Neural-network predictions for real and hypothetical materials (not simulated directly)

When cesium tetrachloroplatinate (P4/mmm) is calculated with ML-r²SCAN+rVV10, the m$_h$ is 10.1 m₀.

We ran ML-r2SCAN on Ac(SeO$_3$)Cl (Pnma) and found that its m$_h$ is 4.4 m₀.

We ran ML-r2SCAN on Li$_2$PdP$_4$Se$_{12}$ (P-43m) and found that its m$_h$ is 1.98 m₀.

We ran ML-r²SCAN+U on MnNb$_2$O$_6$ (C2/c) and found that its m$_h$ is 9.4 m₀.

We ran ML-r²SCAN+rVV10, averaged at 300 K on Mg$_3$SeO$_6$ (R-3) and found that its avg. m$_h$* is 5.4 m₀.

When La3BiO6 (I213) is calculated with ML-r2SCAN, the m$_h$ is 3.9 m₀.

We ran ML-r²SCAN+rVV10 on LiBiSnTe$_3$ (P2$_1$/m) and found that its m$_h$ is 0.51 m₀.

When K$_7$Gd$_2$BeF$_{15}$ (I4/mcm) is calculated with ML-r2SCAN, the m$_h$ is 27.6 m₀.

When Sc$_{13}$WS$_9$N$_9$ (C2/m) is calculated with ML-r2SCAN, the m$_h$ is 0.88 m₀.

We ran ML-r²SCAN+U on Na$_8$Al$_6$Co$_8$O$_{29}$ (I4$_1$/amd) and found that its m$_h$ is 7.9 m₀.

When Ca7Bi(AlO3)6 (R-3) is calculated with ML-r2SCAN, the m$_h$ is 10.7 m₀.

When MnPt2O6 (P42/mnm) is calculated with ML-r²SCAN+U, the m$_h$ is 2.51 m₀.

When NaLiPdF$_6$ (P4$_2$nm) is calculated with ML-r2SCAN, the m$_h$ is 9.0 m₀.

We ran ML-r²SCAN+rVV10 on Pb$_2$Tb$_2$O$_7$ (Fd-3m) and found that its m$_h$ is 1.79 m₀.

When LuAgTeO$_4$ (P-1) is calculated with ML-r2SCAN, the m$_h$ is 2.81 m₀.

We ran ML-r²SCAN+rVV10 on Na$_4$SrGa$_2$Te$_8$S (P1) and found that its m$_h$ is 1.03 m₀.

We ran ML-r²SCAN+rVV10 on Ba3CaH4Br4 (P4mm) and found that its m$_h$ is 1.83 m₀.

When AgNd(SO4)2 (P-4, #81) is calculated with ML-r2SCAN, the m$_h$ is 7.7 m₀.

We ran ML-r2SCAN on CdAl$_2$Hf$_2$O$_7$F$_2$ (P1) and found that its m$_h$ is 4.1 m₀.

When SrCa$_7$Tl$_4$Te$_{10}$ (C2) is calculated with ML-r2SCAN, the m$_h$ is 0.48 m₀.

When BaAgF$_4$ (C2/c) is calculated with ML-r2SCAN, the m$_h$ is 15.0 m₀.

When Ho$_3$CrO$_6$ (P-1) is calculated with ML-r²SCAN+U, the m$_h$ is 7.9 m₀.

When LiCu$_5$I$_6$ (C2) is calculated with ML-r²SCAN+rVV10, the m$_h$ is 1.33 m₀.

We ran ML-r²SCAN+rVV10 on Fr$_4$TlBr$_5$ (I4) and found that its m$_h$ is 2.54 m₀.

We ran ML-r²SCAN+rVV10 on Fr$_2$Sb$_4$S$_7$ (P2$_1$/c) and found that its m$_h$ is 2.36 m₀.

We ran ML-r²SCAN+rVV10 on C$_{30}$H$_{39}$N$_3$O$_7$ (P1) and found that its m$_h$ is 15.6 m₀.

We ran ML-r²SCAN+rVV10 on Cs$_2$TlRuCl$_6$ (Fm-3m) and found that its m$_h$ is 6.5 m₀.

When C6H7NO3S (Pca21) is calculated with ML-r2SCAN, the m$_h$ is 8.0 m₀.

When GdAl$_{23}$GeSi$_5$O$_{48}$ (P1) is calculated with ML-r2SCAN, the m$_h$ is 13.4 m₀.

We ran ML-r²SCAN+rVV10 on ScInPb4Br10 (P-1) and found that its m$_h$ is 1.77 m₀.

When C$_{12}$H$_{12}$IN$_3$O (P-1) is calculated with ML-r²SCAN+rVV10, the m$_h$ is 6.8 m₀.

When As2TeS2 (Cc) is calculated with ML-r2SCAN, the m$_h$ is 0.98 m₀.